Every entry in this file is a machine-learned estimate of what the listed functional would return, not a calculated or measured result. Some random noise has been added.

The entry for the 1NN complex of a single Cu atom replacing B with the Mg-on-B substitution in cubic BN (remark: all defects neutral) records the estimated HSE06 pair binding energy as 0.1 eV.
When one Cu atom in an interstitial position and interstitial Ni side by side in bulk 2H-MoS2 is treated with estimated HSE06, the binding energy (neutral pair relative to its separate neutral parts, positive if bound) is 0.58 eV.
Applied to the 1NN complex of a single Na atom replacing Mo with the P_S substitutional defect in monolayer MoS2, estimated HSE06 gives the neutral binding energy (referenced to the two isolated neutral defects, positive if pairing is favoured) as 0.52 eV.
At the estimated HSE06 level, the association energy (energy released on pairing, with all species neutral) for zinc-blende GaAs containing the O_i defect and Sr substituting for Ga as nearest neighbours is 1.4 eV.
When the first-neighbour pair formed by Fe at a site normally held by Si and a single Mo atom replacing Si in SiC (P63mc) is treated with estimated HSE06, the pair stabilization energy (energy saved by combining two neutral defects into a neutral complex) is 0.8 eV.
Estimated HSE06 | a complex of Sn substituting for Si and a single Fe atom replacing Si at nearest-neighbour separation in 3C-SiC | pair stabilization energy (energy saved by combining two neutral defects into a neutral complex) | about 0.95 eV
For an interstitial Mo atom paired with Au substituting for Zn at nearest-neighbour distance in zinc-blende ZnSe, the binding energy (drop in energy from two distant neutral defects to one neutral pair) at the estimated HSE06 level of theory is about 2.4 eV.
Estimated HSE06 predicts the pair binding strength (energy by which the neutral pair lies below its separate neutral constituents) for the nearest-neighbour configuration of the In vacancy and one Co atom in place of a host In atom in zinc-blende InP to be 0.3 eV.
Evaluating the association energy (energy released on pairing, with all species neutral) for a single Be atom replacing Ga paired with one Ta atom in an interstitial position at nearest-neighbour distance in InGaZnO4 with estimated HSE06 gives 4.5 eV.
